C12H8FeN10 (space group C2/m) was studied in ML-r²SCAN+rVV10, where its G equals 8 GPa.

1L BiOCl supported on V (110) was studied in ML-r²SCAN+rVV10, where its work per unit area to rigidly separate the interface equals 2.6 J/m2.

GaPt4Hf4Sb3 (space group P-43m, No. 215) was studied in ML-r²SCAN, where its G equals 61 GPa.

the β-Al1.25In0.5Ga0.25O3/β-Al1.25In0.25Ga0.5O3 heterojunction, (010) orientation, at the in-plane lattice constant of β-In0.25Ga1.75O3 was studied in an ML model of a dielectric-dependent hybrid+SOC (remark: this method failed a lab check), where its conduction band lineup (β-Al1.25In0.25Ga0.5O3 measured from β-Al1.25In0.5Ga0.25O3) equals 0.3 eV.

Within ML-r²SCAN+rVV10 with HSE06 band edges, a LaNi2 (111)/WS2 (0001) Schottky contact (remark: this method failed a lab check) is found to have an n-type Schottky barrier of 0.5 eV.

Sr (001)/rock salt-structured KCl (001) was studied in ML-r²SCAN+rVV10 (remark: this method failed a lab check), where its interface separation energy equals 0.2 J/m2.

AlAs0.8125Sb0.1875/AlAs0.5Sb0.5 on InP(001) was studied in ML-HSE06+SOC (remark: this method failed a lab check), where its valence band lineup (AlAs0.8125Sb0.1875 measured from AlAs0.5Sb0.5) equals -0.2 eV.

Within ML-r²SCAN, Au9Pt2PdCu5 (space group P3m1, No. 156) is found to have a ħω_p of 6.5 eV.